Estimated by a model fitted to DFT

We ran surrogate r2SCAN+rVV10 on cubic Mg2Ge (111) grown on tetragonal Bi2O2Te (103) and found that its work of interfacial separation is 1.05 J m-2.

We ran surrogate r2SCAN+rVV10 on R-3m PtCoO2(0001) on Fm-3m HoAs(100) and found that its work of interfacial separation is 3.81 J m-2.

When bcc Mo (110) grown on B27-TiB (001) is calculated with surrogate r2SCAN+rVV10, the work of interfacial separation is 4.54 J m-2.

We ran surrogate r2SCAN+rVV10 on R3m NiS(02-21) on Pm-3n Mo3Ge(100) and found that its work of interfacial separation is 3.3 J m-2.

When R-3m Bi2Te2S(0001) on P4/nmm LaOF(101) is calculated with surrogate r2SCAN+rVV10, the work of interfacial separation is 0.34 J m-2.

We ran surrogate r2SCAN+rVV10 on Cmcm NbB(010) on P42/mnm ZnF2(100) (remark: this method failed a lab check: work of separation) and found that its work of interfacial separation is 2.49 J m-2.

When Rh(001) on YAlO3(010) (orthorhombic perovskite structure) is calculated with surrogate r2SCAN+rVV10 (remark: this method failed a lab check: a work of adhesion's change between two substrates), the work of separation (WoS) is 2.38 J m-2.

When bcc Li (100) grown on tetragonal Ta2Se (001) is calculated with surrogate r2SCAN+rVV10, the work of interfacial separation is 1.04 J m-2.

We ran surrogate r2SCAN+rVV10 on cubic Nb3Ge (100) grown on cubic YB12 (100) and found that its work of interfacial separation is 5.34 J m-2.

We ran surrogate r2SCAN+rVV10 on orthorhombic Al2TiO5 (010) grown on orthorhombic P2O5 (100) and found that its work of interfacial separation is 0.22 J m-2.

When hexagonal Sr (0001) grown on cubic Laves phase ScNi2 (111) is calculated with surrogate r2SCAN+rVV10, the work of interfacial separation is 2.27 J m-2.

We ran surrogate r2SCAN+rVV10 on fcc Au (110) grown on fcc Pt (100) and found that its work of interfacial separation is 3.25 J m-2.

When body-centered tetragonal In (110) grown on rhombohedral TlSbTe2 (0001) is calculated with surrogate r2SCAN+rVV10 (remark: this method failed a lab check: work of separation), the work of interfacial separation is 0.42 J m-2.

We ran surrogate r2SCAN+rVV10 on P63/mcm Hf5Al3N(10-10) on R32 Ni3Se2(10-11) and found that its work of interfacial separation is 2.28 J m-2.

When tetragonal CoPt (101) grown on tetragonal AgAuF4 (112) is calculated with surrogate r2SCAN+rVV10 (remark: this method failed a lab check: work of separation), the work of interfacial separation is 1.2 J m-2.

We ran surrogate r2SCAN+rVV10 on tetragonal MnGa (001) grown on CsCl-type LiTl (110) and found that its work of interfacial separation is 2.14 J m-2.

We ran surrogate r2SCAN+rVV10 on trigonal Ti2O (0001) grown on rhombohedral InSe (0001) (remark: this method failed a lab check: work of separation) and found that its work of interfacial separation is 2.34 J m-2.

When Al(111) on CaZrO3(001) (orthorhombic perovskite structure) is calculated with surrogate r2SCAN+rVV10 (remark: this method failed a lab check: a work of adhesion's change between two substrates), the work of separation (WoS) is 1.16 J m-2.

When cubic ScPd3 (111) grown on tetragonal NbPd3 (112) is calculated with surrogate r2SCAN+rVV10, the work of interfacial separation is 4.09 J m-2.

When C40 TaGe2 (0001) grown on orthorhombic KAuO2 (010) is calculated with surrogate r2SCAN+rVV10 (remark: this method failed a lab check: work of separation), the work of interfacial separation is 0.37 J m-2.

When Pmmn Cu3Sn(100) on R-3m PtCoO2(0001) is calculated with surrogate r2SCAN+rVV10, the work of interfacial separation is 4.98 J m-2.

When hexagonal Ta2GaC (0001) grown on monoclinic Sr2B2O5 (100) is calculated with surrogate r2SCAN+rVV10 (remark: this method failed a lab check: work of separation), the work of interfacial separation is 1.16 J m-2.

We ran surrogate r2SCAN+rVV10 on RuAl (110) on a ZnAl2O4 (001) (spinel type) substrate (remark: this method failed a lab check: a work of adhesion's change between two substrates) and found that its work of separation (WoS) is 1.16 J m-2.

We ran surrogate r2SCAN+rVV10 on hexagonal Nb3Se4 (10-10) grown on hexagonal NiAs (10-11) and found that its work of interfacial separation is 1.65 J m-2.

We ran surrogate r2SCAN+rVV10 on fcc Pt (100) grown on tetragonal Mn2Au (103) and found that its work of interfacial separation is 4.28 J m-2.

We ran surrogate r2SCAN+rVV10 on Fd-3m LaMg2(110) on I-42d SiO2(100) (remark: this method failed a lab check: work of separation) and found that its work of interfacial separation is 2.71 J m-2.

We ran surrogate r2SCAN+rVV10 on cubic ZrRu (100) grown on hexagonal TaSi2 (10-10) and found that its work of interfacial separation is 5.23 J m-2.

When Mg (0001) on a ZrO2-terminated BaZrO3 (001) (cubic perovskite type) substrate is calculated with surrogate r2SCAN+rVV10 (remark: this method failed a lab check: a work of adhesion's change between two substrates), the work of separation (WoS) is 0.71 J m-2.

We ran surrogate r2SCAN+rVV10 on fcc Pt (110) grown on thortveitite-type In2Si2O7 (110) (remark: this method failed a lab check: work of separation) and found that its work of interfacial separation is 1.48 J m-2.

When cubic MgPd (110) grown on hexagonal VB2 (10-12) is calculated with surrogate r2SCAN+rVV10, the work of interfacial separation is 2.83 J m-2.

When rhombohedral Ba2PCl (0001) grown on trigonal PtS2 (0001) is calculated with surrogate r2SCAN+rVV10, the work of interfacial separation is 0.25 J m-2.

When hexagonal Nb3S4 (10-10) grown on β-Ta2N (0001) is calculated with surrogate r2SCAN+rVV10, the work of interfacial separation is 2.84 J m-2.